Predictions of a model fitted to DFT for materials that may not exist

Formula	Symmetry	Method	Single-crystal elastic constant C44 [GPa]
Zn₃MoO₄	I4/mmm, #139	ML-r²SCAN+U	45
CaFeTcGeMo₅	Pnma, #62	ML-r²SCAN	62
CePdAu	I41md	ML-r²SCAN	21
CaPb₄Se₅	R-3m, #166	ML-r²SCAN	36
MgCd₃Te₄	I-42m, #121	ML-r²SCAN+rVV10 and r²SCAN	18
MgHgGe₂O₆	C2/c, #15	ML-r²SCAN+U	50
WVTi₄	P4/mmm, #123	ML-r²SCAN	52
Ti₄Al₄C₇	P-3m1, #164	ML-r²SCAN	140
Pr₃GeBr₅	P-1, #2	ML-r²SCAN+rVV10	13
Cu₂AgAu₂In₂	C2/m, #12	ML-r²SCAN	31
Nb5Ir4Pt	P4/mmm	ML-r²SCAN	130
Cu₁₃Si₂	P-1, #2	ML-r²SCAN	57